Estimates for ideal, clean interfaces

Task: estimate the ML-estimated r2SCAN+rVV10 result for P21/m HfTe3(001) on I4/mmm Y2BiO2(101).
Answer: ideal work of separation (W_sep) 0.84 J/m²